| Formula | Symmetry | Case | Method | Remark | Result |
|---|---|---|---|---|---|
| PbTiO3/CaZrO3 on PbSnO3(001) | - | - | an ML model of a dielectric-dependent hybrid+SOC | this method failed a lab check | VBO (PbTiO3 − CaZrO3) 1.51 eV |
| MgBeSiS4 | I-4 | - | ML-r2SCAN+rVV10 | - | estimated Eg 3.60 eV |
| Ba2MnH6 | Fm-3m | - | ML-r²SCAN | - | electron effective mass m* 3.1 m₀ |
| Ba2TiO4 | P21/c | - | ML-r²SCAN | - | effective mass of holes 7.4 m₀ |
| silver zinc selenide (AgZnSe2) | I-42d, #122 | - | ML-r2SCAN+rVV10 | without LO-TO splitting | highest-frequency Γ mode without LO–TO splitting 221 1/cm |
| glassy Zr0.75Si0.17Ti0.08O2 | - | - | ML-r2SCAN with HSE06's shift | a learned potential made the glass; this method failed a lab check | estimated optical band gap Eg from the Tauc plot 4.67 eV |
| C15H19NO3S | P-1, #2 | - | ML-r2SCAN+rVV10 | - | formation energy -0.19 eV per atom |
| In0.8125Al0.1875As0.5625P0.4375–InP0.5625As0.4375 heterointerface on InP(001) | - | - | ML-HSE06+SOC | this method failed a lab check | CBO (InAs0.4375P0.5625 − In0.8125Al0.1875As0.5625P0.4375) -0.20 eV |
| Ni5Pd4 | I4/mmm | neutral Ni vacancy, Ni-rich | ML-r²SCAN | - | ΔEf 1.07 eV |
| sodium neodymium molybdenum oxide (NaNdMo2O8) | P4/nnc, #126 | - | ML-r²SCAN | without LO-TO splitting | highest-frequency Γ mode without LO–TO splitting 947 1/cm |
| Y2Sc4Al18In2SnRh9 | Amm2 | - | ML-r²SCAN | - | formation energy -0.83 eV per atom |
| Ni(001) on a CaF2(110) substrate | - | - | ML-r2SCAN+rVV10 with HSE06 band edges | - | n-type Schottky barrier 4.11 eV |
| CuAu3(110)/HfS2(0001) interface | - | - | ML-r2SCAN+rVV10 with HSE06 band edges | this method failed a lab check | n-type Schottky barrier 0.23 eV |
| Ba6Li6Pt3O14 | Pmmn | - | ML-r²SCAN | without LO-TO splitting | highest-frequency Γ mode without LO–TO splitting 703 1/cm |
| gadolinium magnesium ruthenium boride (GdMgRuB6) | P2/m, #10 | - | ML-r²SCAN | - | modulus of rigidity 167 GPa |
| YB12/Ga2AsP(110) | - | - | ML-r2SCAN with HSE06 band edges | this method failed a lab check | n-type Schottky barrier 0.81 eV |
| lithium silver indium telluride (LiAgIn2Te4) | Pc, #7 | V_{Ag} center, in the growth limit that most favours this defect | ML-r2SCAN with HSE06 band edges | further charges may be stable | E_form (EF at midgap) 0.21 eV |
| cesium beryllium selenide (Cs2Be3Se4) | Ibam, #72 | - | ML-r²SCAN | - | modulus of rigidity 19.6 GPa |
| amorphous Co71Zn20K5La4 oxide | - | - | ML-r²SCAN | a learned potential made the glass | εs 13.5 |
| IrSn/ZnSe(110) | - | - | ML-r²SCAN | - | areal energy density of the interface 0.99 J/m^2 |
| silver platinum selenide (AgPt2Se4) | P2/m, #10 | - | ML-r²SCAN | - | electron effective mass m* 0.224 m₀ |
| MgSb4O8 | P-1 | (110) surface, from the bulk band edges | ML-r²SCAN | - | E_vac − E_VBM 5.54 eV |
| Li6Ho(AlO3)3 | P21/c, #14 | F_{O} center, in the growth limit that most favours this defect | ML-r2SCAN with HSE06 band edges | further charges may be stable | E_form (EF at midgap) -0.38 eV |
| barium ruthenium sulfide (BaRuS3) | R-3m, #166 | vacancy-mediated sulfur self-diffusion, path: the easiest | ML-r2SCAN on a learned potential's paths | - | migration energy ΔEm 0.93 eV |